Approximate values from a learned model for known or invented materials (not calculations):

Within ML-r2SCAN+rVV10, CsRbZrTe2Se (C2/m) is found to have an estimated band-gap energy of 1.4 eV.
Within ML-DFT-r2SCAN, the vanadium–thallium anti-site defect pair in TlV3O8 (P2/c, No. 13) (charge: 0) is found to have a formation energy of a close antisite pair of 3.2 eV.
Within ML-r2SCAN+U and HSE06, CsLiMg2B2O6 (Pnma, No. 62) is found to have a high-frequency dielectric constant ε_∞ of 2.5.
MgCd2Sb6 (F222, No. 22) (300 K) was studied in ML-r2SCAN+rVV10, where its isotopically pure κ_ph equals 1.5 W/mK.
amorphous 56.8SiO2–37.9SrO–5.3Y2O3 (mol%) was studied in an ML model of a learned potential, where its mass density ρ_m equals 3.5 g/cm^3.
Within ML-HSE06+SOC, In0.25Ga0.75Sb/In0.0625Al0.8125Ga0.125Sb on InP(001) (remark: this method failed a lab check) is found to have a valence band offset ΔE_v (positive if lower in the second layer) of 0.4 eV.
Within ML-DFT-r2SCAN, the Al3Mo/ZrO2 interface (remark: a learned potential made the glass; this method failed a lab check) is found to have an eWF of 3.7 eV.
an YGa0.25Lu0.75O3/AgTa0.75Nb0.25O3 heterostructure, (001) orientation, at the in-plane lattice constant of YGa0.25Lu0.75O3 was studied in an ML model of a dielectric-dependent hybrid+SOC (remark: this method failed a lab check), where its valence band offset ΔE_v (positive if lower in the second layer) equals -0.4 eV.
a Si/Al0.5Ga0.5As0.25P0.75 heterostructure, (110) orientation, at the in-plane lattice constant of AlAs0.5P0.5 was studied in ML-HSE06+SOC (remark: this method failed a lab check), where its valence band offset ΔE_v (positive if lower in the second layer) equals 0.4 eV.
Within ML-r2SCAN+rVV10, amorphous 78.8ZnO-18.8In2O3-2.4Ga2O3 (mol%) (remark: a learned potential made the glass) is found to have a material density of 6.1 g/cm^3.
Ge2(CN2)N2 (Aea2, No. 41) was studied in ML-DFT-r2SCAN, where its static dielectric constant κ equals 7.
ThYN2 (P4/mmm, No. 123) was studied in ML-DFT-r2SCAN, where its mean linear CTE at 300 K equals 7 10⁻⁶/K.
Within ML-DFT-r2SCAN, Na2CdSiSe4(021) (Pmn2_1, No. 31) (from the bulk band edges) is found to have a VBM depth below vacuum of 5.2 eV.
hcp Lu(0001) on a β-WP2(021) substrate was studied in ML-r2SCAN+rVV10 (remark: this method failed a lab check), where its work of separation equals 3.8 J/m2.
P3121 BeF2(10-10) on I-42m Ag2BaGeS4(001) was studied in ML-r2SCAN+rVV10 with HSE06 band edges, where its valence band offset ΔE_v (positive if lower in the substrate) equals -6.3 eV.
Within ML-r2SCAN+rVV10, Au(001)/Y2Si2O7(110) (thortveitite type) (remark: this method failed a lab check) is found to have a work of separation of 0.8 J/m2.